# Values estimated by a neural network for materials that may not exist (not first-principles results)

crystal & method & remark & conduction band offset (CBO, Y$_{0.6}$Al$_{0.4}$O$_{1.09}$N$_{0.27}$ minus MoTe$_{2}$) [eV] \\
\hline
amorphous Y0.6Al0.4O1.09N0.27 on monolayer MoTe2 & ML-r2SCAN with hybrid band edges & a learned potential made the glass; this method failed a lab check & 2.41 \\